Learned estimates of DFT results (not calculations):

Calculations on Nd6Si3As2Rh6C in C2/c with ML-DFT (r2SCAN) yield a reflectance at 633 nm of 48 %.
Calculations on AgTe2PSe2 in P2_1/c with ML-r2SCAN+rVV10 yield a predicted smallest direct band-gap energy E_g,dir of 0.7 eV.
Calculations on Mo3Se4S2 in P3m1 with ML-r2SCAN+rVV10 yield a valence-band separation E_v1 − E_v2 of 0.12 eV.
Calculations on LaNiCuGe2 in P4/nmm with ML-DFT (r2SCAN) yield an interband contribution to ε_2 at 3 eV of 11.
Calculations on PdCrZr in Fmmm with ML-DFT (r2SCAN) yield an elastic stiffness C13 of 87 GPa.
With ML-DFT (r2SCAN), we obtain for Ga8Fe4Ca in I4/mmm a smallest intraband plasma frequency of 3.5 eV.
With ML-r2SCAN shifted to the HSE06 gap + spin-orbit coupling, we obtain for AsTeAt in P3m1 an ordinary index n_o at 589 nm (E ⊥ c) of 4.8.
Calculations on SnVBi3Se2 in R-3m with ML-DFT (r2SCAN) yield an interband contribution to ε_2 at 5 eV of 6.6.